ML-r2SCAN+rVV10 with HSE06 band edges gives Pm$\bar{3}$m NbO(100) deposited on P4bm Ba$_2$TiSi$_2$O$_8$(110) (remark: this method failed a lab check) an n-SBH of 1.26 eV.
ML-r²SCAN gives the (10$\bar{1}$1) face of Ir$_3$MnSc$_2$ in R$\bar{3}$m a specific surface energy of 2.15 J m-2.
an ML model of a learned potential predicts that amorphous Mg16Ga10Se74 has a ρ of 4.11 g/cm3.
ML-r2SCAN+rVV10 with HSE06 band edges gives a Tl monovacancy (V$_\text{Tl}$) in GaIn$_2$Se$_4$Tl in I222 (remark: further charges may be stable) a (0/−1) level relative to the valence band maximum of 0.00 eV.
ML-r2SCAN+rVV10 predicts that P63/mmc C(0001) on P-3m1 La2O2S(0001) (remark: this method failed a lab check) has a work of separation per unit area of 0.36 J m-2.
ML-r²SCAN predicts that MgHf2Rh4In in R-3m has a bulk modulus K of 175 GPa.
ML-r2SCAN+rVV10 gives R3m MoS$_2$(0001) with a P$\bar{6}$m2 TaN(11$\bar{2}$0) overlayer (remark: this method failed a lab check) a work of separation per unit area of 1.39 J m-2.
ML-r²SCAN predicts that melt-quenched amorphous niobium titanium oxide (Ti/(Nb+Ti) = 0.33) (remark: a learned potential made the glass) has a static dielectric constant of 26.7.
ML-r2SCAN+rVV10 gives the (01-12) surface of Bi6VO12 in R-3 a specific surface energy of 0.42 J m-2.
ML-r2SCAN+rVV10 predicts that Cmcm CaAg(010) on I4/mmm Ba4As2O(101) (remark: this method failed a lab check) has a work of separation per unit area of 0.75 J m-2.
ML-r²SCAN predicts that the (010) face of FeO$_4$W in Cmmm has an ionization potential (IP) of 5.01 eV.
an ML model of a learned potential gives amorphous Si61Mg33Ti6 oxynitride with 9% N a ρ of 2.59 g/cm3.